Estimates for ideal, clean interfaces

1. film of orthorhombic YGe(001) on cubic HoS(100): ML-r2SCAN+rVV10 work of separation 1.18 J/m²
2. film of cubic ScPt(110) on cubic PtSn₂(111): ML-r2SCAN+rVV10 work of separation 1.73 J/m²
3. film of monoclinic Sr₂Ru₃O₁₀(100) on tetragonal LaCuOS(001): ML-r2SCAN+rVV10 (remark: this method failed a lab check: work of separation) work of separation 1.15 J/m²
4. film of cubic AlSb(110) on orthorhombic ZnCl₂(010): ML-r2SCAN+rVV10 work of separation 0.84 J/m²
5. film of cubic Nb₃Au(100) on cubic Ni(111): ML-r2SCAN+rVV10 work of separation 4.08 J/m²
6. film of rhombohedral MoB₂(101̄4) on hexagonal Ti₃SiC₂(0001): ML-r2SCAN+rVV10 work of separation 4.81 J/m²
7. film of cubic LaB₆(111) on tetragonal TiAl(101): ML-r2SCAN+rVV10 work of separation 3.74 J/m²
8. Ti(0001) on TiO2(001) (brookite structure): ML-r2SCAN+rVV10 (remark: this method failed a lab check: a work of adhesion's change between two substrates) work of separation 3.55 J/m²
9. film of cubic Th(100) on cubic NbN(100): ML-r2SCAN+rVV10 work of separation 2.63 J/m²
10. film of cubic TmTl(110) on orthorhombic Gd₃GaO₆(110): ML-r2SCAN+rVV10 (remark: this method failed a lab check: work of separation) work of separation 1.67 J/m²
11. film of orthorhombic YGe₃(010) on hexagonal MoN(101̄0): ML-r2SCAN+rVV10 work of separation 2.65 J/m²
12. CoAl(110) on top of Y₂O₃(110): ML-r2SCAN+rVV10 (remark: this method failed a lab check: a work of adhesion's change between two substrates) work of separation 1.78 J/m²
13. film of orthorhombic CaAg(001) on orthorhombic TiB(101): ML-r2SCAN+rVV10 work of separation 2.49 J/m²
14. film of hexagonal TiB₂(101̄2) on orthorhombic SnS(100): ML-r2SCAN+rVV10 (remark: this method failed a lab check: work of separation) work of separation 1.98 J/m²
15. film of cubic NdTe(100) on orthorhombic Sr₂Ge(100): ML-r2SCAN+rVV10 (remark: this method failed a lab check: work of separation) work of separation 0.65 J/m²
16. film of cubic FeNi₃(110) on rhombohedral ZnSnF₆(011̄2): ML-r2SCAN+rVV10 (remark: this method failed a lab check: work of separation) work of separation 0.84 J/m²
17. film of cubic K₃AuO(110) on hexagonal MgTe(112̄0): ML-r2SCAN+rVV10 work of separation 0.21 J/m²
18. film of cubic LaPt₂(111) on tetragonal FePt(101): ML-r2SCAN+rVV10 work of separation 3.14 J/m²
19. film of cubic Fe₃Al(100) on cubic UO₃(100): ML-r2SCAN+rVV10 (remark: this method failed a lab check: work of separation) work of separation 2.77 J/m²
20. film of trigonal Ti₂O(011̄1) on hexagonal MoSe₂(0001): ML-r2SCAN+rVV10 (remark: this method failed a lab check: work of separation) work of separation 1.19 J/m²
21. film of cubic Pt(100) on tetragonal MnIr(110): ML-r2SCAN+rVV10 work of separation 5.24 J/m²
22. film of orthorhombic Co₂Si(001) on tetragonal Mo₅Si₃(110): ML-r2SCAN+rVV10 work of separation 4.24 J/m²
23. film of cubic ScRh₃(100) on tetragonal WO₃(001): ML-r2SCAN+rVV10 (remark: this method failed a lab check: work of separation) work of separation 1.93 J/m²
24. film of cubic YNi₂(111) on TaN(112̄0) [P6̄m2]: ML-r2SCAN+rVV10 work of separation 3.78 J/m²